1. rubidium strontium arsenide RbSrAs (P4/nmm, #129), (100) facet: ML-r²SCAN+rVV10 ionization energy 2.59 eV
2. titanium vanadium indium carbide Ti3VIn2C2 (P3m1, #156), (21-30) facet: ML-r2SCAN meta-GGA vacuum work function 3.85 eV
3. phosphorene monolayer on an iron (100) electrode: ML-r²SCAN+rVV10 energy per unit area to separate the interface into unrelaxed slabs 4.48 J/m²
4. Pbcm CaNb2O4(100) on Cmc21 Bi2SiO5(110): ML-r²SCAN+rVV10 (remark: this method failed a lab check) interface separation energy 1.68 J/m²
5. Mg-Zr-Bi compound Mg6Zr2Bi (R-3m, #166), (11-26) facet: ML-r2SCAN meta-GGA vacuum work function 3.64 eV
6. junction between GeSn (Sn fraction 0.125) and gallium arsenide, coherently strained to (110)-oriented Ge: ML-HSE06 + spin-orbit coupling (remark: this method failed a lab check) valence band offset ΔE_v (positive if lower in the second layer) 0.86 eV
7. Fe-Rh-Ga compound FeRh4Ga6 (Immm, #71): ML-r2SCAN meta-GGA shear modulus 71 GPa
8. W-Ga-Al compound W4Ga2Al3 (I4/mmm, #139): ML-r2SCAN meta-GGA bulk modulus 186 GPa
9. Ag3GdF12 (P-1): ML-r2SCAN meta-GGA m_h* 5.4 m0
10. calcium zinc oxide CaZn7O8 (Cm, #8): ML-r2SCAN meta-GGA electron effective mass 0.248 m0
11. hexagonal Zr2N2S (0001)/tetragonal BaZrN2 (001) junction: ML-r²SCAN+rVV10 with HSE06 band edges valence band offset ΔE_v (positive if lower in the substrate) -0.86 eV
12. Ti-Au compound Ti3Au (Cmcm, #63), (023) facet: ML-r2SCAN meta-GGA vacuum work function 3.96 eV
13. TiOS in bilayer form: ML-r²SCAN+rVV10 (remark: this method failed a lab check) separation work 0.318 J/m²
14. I-42m Cu2HgGeS4(001) on Pnma TlAgTe(100): ML-r²SCAN+rVV10 (remark: this method failed a lab check) interface separation energy 0.58 J/m²
15. CsSnAs (C2/m): ML-HSE06 hybrid DFT predicted VBM–CBM gap 0.62 eV
16. crystalline WMg on amorphous HfO2: ML-r2SCAN meta-GGA (remark: a learned potential made the glass) work per unit area to separate the interface without relaxation 2.80 J/m²